Machine-learning estimates, not calculations

alpha-Al2O3 [R-3c], Fe on Al's site next to La on Al's site by ML-HSE06 -> E_b (energy released on pairing) for Fe_Al[2-] + La_Al[0] → (Fe_Al-La_Al)[2-] 0.44 eV
hexagonal GaN, Hf_Ga-Beᵢ associate by ML-estimated HSE06 -> E_b (energy released on pairing) for Hf_Ga[+] + Beᵢ[2+] → (Hf_Ga-Beᵢ)[3+] -0.89 eV
4H-SiC, Mg_Si-Ni_Si associate by ML-predicted HSE06 -> E_b (energy released on pairing) for neutral defects 0.58 eV
ferroelectric orthorhombic HfO₂, Se_O-Ti_Hf associate by surrogate HSE06 -> E_b (energy released on pairing) for Se_O[6+] + Ti_Hf[0] → (Se_O-Ti_Hf)[6+] 1.44 eV